Output of a DFT surrogate for real and hypothetical materials

Compound; Space group; Functional; abs. cross section per particle volume (small sphere in water, 400–700 nm) [μm²/μm³]
MnCo4; I4/m; ML-r²SCAN; 15
MgAlZrIn; #129; ML-r²SCAN; 12
ScTiAu4GaAl; P4/mmm; ML-r²SCAN; 15
MoMn2FeN; #123; ML-r²SCAN; 13